Predictions of a model fitted to DFT for possibly hypothetical materials (not simulated directly).

an ML model of a learned potential gives amorphous Te55Mg27Nd18 oxynitride with 22% N a ρ of 4.85 g/cc.
ML-r2SCAN+rVV10 predicts that a-Te0.68Y0.32O1.84 (remark: a learned potential made the glass) has a modulus of elasticity of 51.3 GPa.
ML-GW (G0W0@r2SCAN) predicts that LaDyVNiO8 in P-1 (remark: 4f levels left out) has an estimated band-gap energy of 2.18 eV.
ML-r2SCAN+rVV10 with HSE06 band edges predicts that the point defect Cu_In in AsIn2P in I-42d (in the growth environment that most promotes this defect) (remark: further charges may be stable) has a defect formation energy E^f for a mid-gap Fermi level of 1.72 eV.
ML-r2SCAN+rVV10 gives MgSe2(100) [Pa-3] deposited on K2PtCl4(001) [P4/mmm] (remark: this method failed a lab check) an ideal work of separation (W_sep) of 0.15 J m⁻².
ML-r²SCAN predicts that the (001) surface of K2CuMn2HS4 in C2/m has a γ_surf of 0.27 J m⁻².
ML-r2SCAN+rVV10 with HSE06 band edges predicts that W(110)/scheelite-type SrMoO4(001) has a ΦBn of 0.84 eV.
ML-r2SCAN+rVV10 with HSE06 band edges predicts that the point defect Se_As in AlAs8In7 in F-43m (remark: further charges may be stable) has a charge-state transition level (+/0) referenced to the VBM of 0.69 eV.
ML-r²SCAN predicts that AuLaZr2 in Cmcm has an E_f of -0.35 eV atom⁻¹.
ML-r²SCAN gives InLi3O3 in P-31c an average linear thermal expansivity at T = 300 K of 16.1 ppm/°C.
ML-r²SCAN predicts that Be2MgO6Zn3 in R3m has an E_f of -2.21 eV atom⁻¹.
ML-r²SCAN predicts that AgIn2N4P in Pmn21 has an estimated band-gap energy of 0.83 eV.
ML-r2SCAN with HSE06 band edges predicts that TiCu on 6H-SiC(000-1) (remark: this method failed a lab check) has a ΦBn of 0.80 eV.
ML-r2SCAN with HSE06 band edges gives the NbRh/AlGaN2(0001) interface (remark: this method failed a lab check) a ΦBn of 1.55 eV.
ML-r2SCAN+rVV10 gives Cmcm YSi(111) on F-43m AlSb(111)B (remark: this method failed a lab check) an ideal work of separation (W_sep) of 1.58 J m⁻².
ML-r²SCAN gives Al2C2NdSi2Ta2 in C2/c a shear modulus μ of 99 GPa.
ML-r²SCAN gives the Zr5Ge3/GaN(0001) interface an energy per unit interface area of 0.77 J m⁻².
ML-r²SCAN gives Ce2O7Tm2 in P-3m1 a clamped-ion dielectric permittivity ε(∞) of 5.53.
ML-HSE gives the point defect Al_Ge in Ge4PbSeTe4 in R3m (remark: further charges may be stable) a charge-state transition level (0/-) referenced to the VBM of 0.39 eV.
ML-r²SCAN predicts that CHf4N3 in Pmmm has an incompressibility of 275 GPa.
an ML model of the study of a defect (r2SCAN+rVV10, against HSE06's band edges) predicts that the point defect B_Si in SSeSi in P21/c (remark: further charges may be stable) has a defect formation energy at mid-gap under the most favorable growth conditions of 0.63 eV.
ML-r²SCAN predicts that Ca2O8TeW in P63cm has a hole mass of 6.6 mₑ.
ML-r2SCAN+rVV10 gives Cu(001)/rock salt-type VC(110) (remark: this method failed a lab check) a separation work of 3.65 J m⁻².
ML-r²SCAN gives BaCaN4Sn2 in P4mm a hole mass of 1.27 mₑ.